Machine-learning estimates for known or invented materials (not simulated directly).

compound & symmetry & method & zero-point energy [meV/atom] \\
\hline
tetragonal Y₂Ti₂O₅Se₂ & I4/mmm & ML-r²SCAN & 55 \\
triclinic C₃BiH₉ & P1̄ & ML-r2SCAN+rVV10 & 209 \\
cubic Au₃NbGa₄ & P4̄3m & ML-r2SCAN+rVV10 & 23 \\
orthorhombic KRuIr₃As₄ & Pma2 & ML-r²SCAN & 31 \\
orthorhombic Ag₃Ge & Pmmn & ML-r²SCAN & 18 \\
monoclinic MgW₃O₈ & P2/m & ML-r2SCAN+U & 71 \\
cubic La₃Dy₆Y₃C₂N & Pm3̄m & ML-r²SCAN & 26 \\
rhombohedral Sc₂CrVO₆ & R3 & ML-r2SCAN+U & 71 \\
tetragonal RbAgF₄ & I4/mcm & ML-r²SCAN & 42 \\
CdMoF6 & R-3 & ML-r2SCAN+U & 47 \\
rhombohedral MgSi(BO₃)₂ & R3̄ & ML-r2SCAN+U & 115 \\
monoclinic Na₂HfSe₃ & C2/m & ML-r²SCAN & 25 \\